Cs2YPu2ScZn2Se9 [Cmcm, no. 63] by ML-r²SCAN+rVV10 -> longitudinal sound velocity 3.34 km/s
Y4PdGa12 [I-43m, no. 217] by ML-DFT-r2SCAN -> longitudinal sound velocity 4.81 km/s
DyPdZn2Al [Imm2] by ML-DFT-r2SCAN -> longitudinal sound velocity 4.12 km/s
Ca2ZnSbN [P21/m, no. 11] by ML-r²SCAN+rVV10 -> longitudinal sound velocity 4.91 km/s
Mn3Al6Zn2In2 [Fdd2, no. 43] by ML-r²SCAN+U -> longitudinal sound velocity 5.16 km/s
Sr2NiAuIn4 [Amm2, no. 38] by ML-DFT-r2SCAN -> longitudinal sound velocity 3.44 km/s
TlBa2ScCu2O7 [P4/mmm, no. 123] by ML-DFT-r2SCAN -> longitudinal sound velocity 5.33 km/s
MnPTeN3 [C2/m, no. 12] by ML-r²SCAN+rVV10 -> longitudinal sound velocity 5.03 km/s
HfV4Si10 [P-1] by ML-DFT-r2SCAN -> longitudinal sound velocity 8.02 km/s
FeMn4Al [F-43m] by ML-DFT-r2SCAN -> longitudinal sound velocity 5.39 km/s
NaTlH3BP2O10 [C2/c] by ML-DFT-r2SCAN -> longitudinal sound velocity 4.24 km/s
Mg4AlGa7Rh4O24 [P63mc, no. 186] by ML-DFT-r2SCAN -> longitudinal sound velocity 7.36 km/s
SnO6Se [P4/mmm, no. 123] by ML-DFT-r2SCAN -> longitudinal sound velocity 4.26 km/s
AuMgSnSe4 [Imma, no. 74] by ML-r²SCAN+rVV10 -> longitudinal sound velocity 3.56 km/s
Bi4Y3Te [Pm, no. 6] by ML-r²SCAN+rVV10 -> longitudinal sound velocity 3.36 km/s
La6Cu13Cd4 [Im-3m, no. 229] by ML-DFT-r2SCAN -> longitudinal sound velocity 3.82 km/s